pentatitanium trisilicide (0001) [P6_3/mcm]/strontium orthovanadate (0001) [R-3m] interface by ML-r²SCAN+rVV10 with HSE06 band edges (remark: this method failed a lab check) → electron barrier 0.47 eV
PrMg(110) [Pm-3m]/Ca3PN(100) [Pm-3m] interface, fit 4 by ML-r²SCAN+rVV10 (remark: this method failed a lab check) → work of separation 1.37 J/m²
CrPd2Cu2 (#12) by ML-r²SCAN → plasma energy in r2SCAN 3.49 eV
In0.4375Ga0.5625As0.75Sb0.25/In0.875Al0.125As0.6875P0.3125 interface on In0.4375Ga0.5625As(001) by ML-HSE06 + spin-orbit coupling (remark: this method failed a lab check) → electron barrier from the first layer into the second 0.02 eV